interface of In0.3125Al0.6875N with In0.0625Al0.8125Ga0.125N on ZnO(0001) | ML-HSE06 + spin-orbit coupling (remark: this method failed a lab check) | hole barrier from the first layer into the second: 0.29 eV
I1 O7 Yb3 in I4mm, no. 107 | ML-r2SCAN | hole mass: 4.9 m_e
Cs2CdCr4O14·2H2O in P-1, no. 2 | ML-r2SCAN | hole mass: 16.4 m_e
largely disordered MoTa gate on a-HfSiO4, interfacial oxygen 4.5 nm⁻² | ML-r2SCAN (remark: a learned potential made the glass; this method failed a lab check) | effective work function: 4.37 eV